Compound; Symmetry; Theory; Young's modulus (Y) [GPa]
PbZn20Ni30NaGe4; C2/m; ML-DFT-r2SCAN; 155
NdMn; Pbcm; ML-DFT-r2SCAN; 63